Estimates, from a fitted model

Columns: ML-estimated static dielectric constant ε_s; ML-estimated bandgap [eV]; ML-estimated energy of formation [eV per atom]
SBr2O = 4.8 3.37 -0.46
Ba2Mg0.94Zn0.06WO6 = 18 3.62 -3.01
Sr4LaB3O10 = 11 5.86 -3.24
Hg2GeS4 = 16 2.18 -0.35
K2TaPO6 = 31 4.24 -2.77
EuZrTaO6 = 27 3.67 -3.53
PrK3Mo2O9 (#14) = 11 3.71 -2.48
RuS1.8525O0.0975 = 17 1.37 -0.71
NaCoS2 = 11 1.03 -0.83
LuMn2O4 = 14 1.47 -2.72
CuPbO3 (#148) = 17 1.31 -0.87
V2Cd7H8O16 = 11 3.42 -1.46
Ba2MnZnGe2O9 = 11 2.76 -2.37
Ba3NdNb3O12 = 43 4.04 -3.27
NdLuO3 (P-3m1) = 24 5.32 -3.83
Ba2H3BrO6 = 9 4.69 -1.60
CaCrIrO6 = 13 0.53 -1.81
Rb2Ti2Ge2O9 = 17 3.45 -2.57
NdBiMo2O9 = 19 2.92 -2.28
In3.2As0.8Se3 = 12 1.25 -0.57
K3Y3P3NO15 = 9 4.87 -2.91
Cs3AgC3SN2O3 = 6.3 3.66 -0.96
BaZr(TiO3)3 = 41 3.38 -3.44
SrSi(GeO3)3 = 9 5.43 -2.46
KNaMoO4 (#227) = 6.0 4.59 -2.20
Sm(NdO2)3 = 22 4.64 -3.74
RbTbSiO4 = 10 6.46 -3.31
Ni2W3S8 = 16 0.72 -0.70
SmGaO3 = 20 4.94 -3.09
Ba2DyTaCe0.0171Nd0.0009O6.04 = 35 4.41 -3.50
Tb3Zr2Cr7O25 = 12 1.74 -2.57
Na2HgMoS4 = 11 1.98 -0.85